Formula & Method & Density [g/cm3] \\
\hline
Ge–Si–As–Se glass (9 at.% Ge, 13 at.% Si, 21 at.% As and 57 at.% Se) & an ML model of a learned potential & 3.75 \\
AlGeOx glass (Al:Ge = 71:29) & an ML model of a learned potential & 3.26 \\
amorphous Y40Si36Ta24 oxide & an ML model of a learned potential & 4.94 \\
Se–S glass (28 at.% Se and 72 at.% S) & an ML model of a learned potential & 2.59 \\
TiTaSiOx glass (Ti:Ta:Si = 40:30:30) & an ML model of a learned potential & 4.39 \\
As–C–S glass (17 at.% As, 24 at.% C and 59 at.% S) & an ML model of a learned potential & 2.49 \\
TaSiMgOx glass (Ta:Si:Mg = 37:34:29) & an ML model of a learned potential & 4.73 \\
SiYSrOx glass (Si:Y:Sr = 64:33:3) & an ML model of a learned potential & 3.30 \\